## amorphous 55.1MgO·26.8Al₂O₃·18.1La₂O₃
ML-r²SCAN with HSE06's shift results
remark: a learned potential made the glass; this method failed a lab check
predicted Tauc gap energy ET: 5.54 eV

## amorphous Si₀.₅₁Ca₀.₂Y₀.₁₆Al₀.₁₃O₀.₃₆₈N₀.₈₅₈
ML-r²SCAN with HSE06's shift results
remark: a learned potential made the glass; this method failed a lab check
predicted Tauc gap energy ET: 4.21 eV

## amorphous In19Ge10Se71
ML-r²SCAN with HSE06's shift results
remark: a learned potential made the glass; this method failed a lab check
predicted Tauc gap energy ET: 1.47 eV

## amorphous Se60Zr32Y8 oxynitride with 20% N
ML-r²SCAN with HSE06's shift results
remark: a learned potential made the glass; this method failed a lab check
predicted Tauc gap energy ET: 3.66 eV

## amorphous 75TeO₂·16.2K₂O·5.6Na₂O·3.1Li₂O
ML-r²SCAN with HSE06's shift results
remark: a learned potential made the glass; this method failed a lab check
predicted Tauc gap energy ET: 3.65 eV

## amorphous Si59K32Zn9 oxide
ML-r²SCAN with HSE06's shift results
remark: a learned potential made the glass; this method failed a lab check
predicted Tauc gap energy ET: 5.25 eV

## amorphous 63.5SiO₂·16.5Ta₂O₅·18.8BaO·1.2Al₂O₃
ML-r²SCAN with HSE06's shift results
remark: a learned potential made the glass; this method failed a lab check
predicted Tauc gap energy ET: 5.26 eV

## amorphous Bi₅₃Si₄₇
ML-r²SCAN with HSE06's shift results
remark: a learned potential made the glass; this method failed a lab check
predicted Tauc gap energy ET: 0.72 eV

## amorphous 65.3La₂O₃·34.7SiO₂
ML-r²SCAN with HSE06's shift results
remark: a learned potential made the glass; this method failed a lab check
predicted Tauc gap energy ET: 5.33 eV

## amorphous 49.6B₂O₃·42.5SiO₂·7.9P₂O₅
ML-r²SCAN with HSE06's shift results
remark: a learned potential made the glass; this method failed a lab check
predicted Tauc gap energy ET: 7.91 eV

## amorphous Si55Ba36B9 oxynitride with 20% N
ML-r²SCAN with HSE06's shift results
remark: a learned potential made the glass; this method failed a lab check
predicted Tauc gap energy ET: 5.06 eV

## amorphous 72.5HfO₂·11.7La₂O₃·5.3Lu₂O₃·10.5ZrO₂
ML-r²SCAN with HSE06's shift results
remark: a learned potential made the glass; this method failed a lab check
predicted Tauc gap energy ET: 5.42 eV

## amorphous Lu79Nb12Ba9 oxide
ML-r²SCAN with HSE06's shift results
remark: a learned potential made the glass; this method failed a lab check
predicted Tauc gap energy ET: 4.52 eV

## amorphous Ge₄₃Se₄₁S₁₆
ML-r²SCAN with HSE06's shift results
remark: a learned potential made the glass; this method failed a lab check
predicted Tauc gap energy ET: 1.26 eV

## amorphous 45.8Al₂O₃·23.7Ga₂O₃·22HfO₂·8.5SiO₂
ML-r²SCAN with HSE06's shift results
remark: a learned potential made the glass; this method failed a lab check
predicted Tauc gap energy ET: 4.99 eV

## amorphous As₁₂Sb₂₅Te₆₃
ML-r²SCAN with HSE06's shift results
remark: a learned potential made the glass; this method failed a lab check
predicted Tauc gap energy ET: 0.60 eV